Properties predicted by machine learning (not first-principles results):

With ML-DFT-r2SCAN, we obtain for a-ZrO2-SiO2-Lu2O3 (molar ratio 67.8:23:9.3) (remark: a learned potential made the glass) a DC dielectric constant of 16.8.
With ML-DFT-r2SCAN, we obtain for amorphous Ga60Al32Sn8 oxide (remark: a learned potential made the glass) a DC dielectric constant of 10.8.
Calculations on a-B₀.₅₆Nb₀.₂₃Hf₀.₂₁O₁.₈₄ with ML-DFT-r2SCAN (remark: a learned potential made the glass) yield a DC dielectric constant of 9.7.
Calculations on amorphous S65La35 oxide with ML-DFT-r2SCAN (remark: a learned potential made the glass) yield a DC dielectric constant of 9.8.